Estimates, from a fitted model

# ML-estimated volume per atom [Å³ per atom]; ML-estimated modulus of rigidity [GPa]; ML-estimated polycrystalline bulk modulus [GPa]; ML-estimated Young modulus [gigapascals]
KSiBO4 (P63), 11.80 54 80 130
CeMoH₃C₅SO₈, 13.31 15.4 33.6 40.3
Re₄Ba₇O₁₉, 15.03 35.8 84 94
V₃YO₉, 14.09 27.9 60 73
Pt₃La₂In₅, 22.5 33.5 96 92
Cu4RhCd, 13.32 48.7 143 136
Zr6TlH2Se7N3, 19.75 29.3 54 75
SrLaIO2 (Cmcm), 23.1 26.4 49.4 67